ML-r²SCAN predicts that TlZn on amorphous ZrO2 (remark: a learned potential made the glass) has an unrelaxed work of separation of 0.43 J m-2.